Compound & Space group & Method & Electronic part of the polarisability (αel) [Å³ per formula unit] \\
\hline
tetragonal KBF4 & No. 137 & ML-r²SCAN & 4.06 \\
monoclinic LaYIn2Se4 & No. 10 & ML-HSE06 & 37.6 \\
monoclinic Rb2SrZnP2S8 & No. 11 & ML-r²SCAN and r²SCAN+rVV10 & 41.8 \\
trigonal WMo2S6 & No. 151 & ML-r²SCAN and r²SCAN+rVV10 & 31.5 \\
SrGa2Si2O8 feldspar & - & ML-HSE06 & 15.1 \\
trigonal BaZnW2O8 & No. 164 & ML-r²SCAN & 19.5 \\
CaSn(AsO4)2 & C2/m & ML-r²SCAN & 16.2 \\
Ba2GaO4Cl & Pbcm & ML-HSE06 & 14.7 \\
orthorhombic SrCa2As2 & No. 62 & ML-r²SCAN & 24.0 \\
tetragonal Zn3BeS4 & No. 121 & ML-HSE06 & 20.0 \\
monoclinic CaMn4O8 & No. 12 & ML-r²SCAN+U and HSE06 & 19.8 \\
cubic Y3Sc2Fe3O12 & No. 230 & ML-r²SCAN & 31.7 \\
triclinic Rb2AgAsS4 & No. 2 & ML-r²SCAN and r²SCAN+rVV10 & 27.1 \\
monoclinic CdGe(PO4)2 & No. 12 & ML-r²SCAN & 13.3 \\
cubic NaIn5S8 & No. 216 & ML-HSE06 & 48.3 \\
MgCdS2 & Cm & ML-r²SCAN & 12.3 \\